Machine-learning estimates, not calculations

I4/mcm Ir3Si(101)/I4_1/amd TbVO4(110) interface by ML-predicted r2SCAN+rVV10 (remark: this method failed a lab check: work of separation) → work per unit area to separate the interface into two free surfaces 1.33 J m⁻²
P63/mmc Ti2AlN(0001) on Fm-3m Ag(110) by ML-predicted r2SCAN+rVV10 → work per unit area to separate the interface into two free surfaces 3.09 J m⁻²
Pnma YCrO3(100)/F-43m SiC(110) interface by ML-predicted r2SCAN+rVV10 → work per unit area to separate the interface into two free surfaces 3.37 J m⁻²
Fm-3m HfB12(111)/P6_3/mmc Mg(0001) interface by ML-predicted r2SCAN+rVV10 → work per unit area to separate the interface into two free surfaces 4.06 J m⁻²
P6_3/mmc Cr2AlC(0001)/P3_121 Se(10-10) interface by ML-predicted r2SCAN+rVV10 (remark: this method failed a lab check: work of separation) → work per unit area to separate the interface into two free surfaces 4.16 J m⁻²
P-3m1 SrMg2Bi2(0001) on R-3c NaNO3(0001) by ML-predicted r2SCAN+rVV10 → work per unit area to separate the interface into two free surfaces 0.6 J m⁻²
P4/nmm Ta2Se(001)/P6/mmm ScB2(11-20) interface by ML-predicted r2SCAN+rVV10 → work per unit area to separate the interface into two free surfaces 0.92 J m⁻²
Pm-3m ZrRu(100) on P-6m2 GaSe(0001) by ML-predicted r2SCAN+rVV10 (remark: this method failed a lab check: work of separation) → work per unit area to separate the interface into two free surfaces 2.12 J m⁻²
Pm-3m TmAu(111)/R-3m Cs2O(0001) interface by ML-predicted r2SCAN+rVV10 (remark: this method failed a lab check: work of separation) → work per unit area to separate the interface into two free surfaces 0.57 J m⁻²
Fm-3m LaH2(111)/P6/mmm TiB2(0001) interface by ML-predicted r2SCAN+rVV10 → work per unit area to separate the interface into two free surfaces 3.27 J m⁻²
Fm-3m NaF(100)/R-3c Ga2O3(10-11) interface by ML-predicted r2SCAN+rVV10 → work per unit area to separate the interface into two free surfaces 0.63 J m⁻²
Pnma LaGaO3(001)/P6_3/m PrBr3(10-11) interface by ML-predicted r2SCAN+rVV10 → work per unit area to separate the interface into two free surfaces 0.79 J m⁻²
Fm-3m KI(100)/P-3m1 SrZn2P2(0001) interface by ML-predicted r2SCAN+rVV10 → work per unit area to separate the interface into two free surfaces 0.36 J m⁻²
Imm2 Cu2GeTe3(010) on R-3m NiCl2(0001) by ML-predicted r2SCAN+rVV10 (remark: this method failed a lab check: work of separation) → work per unit area to separate the interface into two free surfaces 0.23 J m⁻²
P-6m2 MoP(10-10)/Fm-3m LaSe(100) interface by ML-predicted r2SCAN+rVV10 → work per unit area to separate the interface into two free surfaces 2.28 J m⁻²
Fm-3m Th(110) on F-43m CdSe(110) by ML-predicted r2SCAN+rVV10 (remark: this method failed a lab check: work of separation) → work per unit area to separate the interface into two free surfaces 2.02 J m⁻²